| crystal | symmetry | case | theory | specific surface energy [J m⁻²] |
|---|---|---|---|---|
| LaMgGe4 | F-43m | (211) surface | ML-r2SCAN | 0.54 |
| LaCo4B | P6/mmm | (21-31) slab | ML-r2SCAN | 1.83 |
| Ba11Hg2Bi6Te10S12 | P-1 | (001) slab | ML-r²SCAN+rVV10 | 0.41 |
| Mg3Cd2Cu4W3O18 | P-1 | (100) slab | ML-r2SCAN | 0.91 |
| Zr3FeB7 | Cmcm | (001) slab | ML-r2SCAN | 2.98 |
| CuPd4Rh2Se | P4/nmm | (100) slab | ML-r2SCAN | 1.37 |
| ZnCN2 | I-42d | (211) slab | ML-r²SCAN+rVV10 | 0.81 |
| La2LiO2(O2)2 | P-1 | (001) slab | ML-r²SCAN+U+rVV10 | 0.51 |